Surrogate-model predictions

{"formula": "body-centered tetragonal In (110) on cubic Rb2Te (111)", "xc": "surrogate r2SCAN+rVV10", "remark": "this method failed a lab check: work of separation", "work of separation [J/m^2]": 0.34}
{"formula": "cubic Sc3InN (100) on cubic ZrRh3 (100)", "xc": "surrogate r2SCAN+rVV10", "work of separation [J/m^2]": 4.27}
{"formula": "Pm-3m KZnF3(100) on F-43m CdS(100)", "xc": "surrogate r2SCAN+rVV10", "work of separation [J/m^2]": 0.92}
{"formula": "Pm-3m ThRh3(110) on P-62m Pd2Si(10-10)", "xc": "surrogate r2SCAN+rVV10", "work of separation [J/m^2]": 4.16}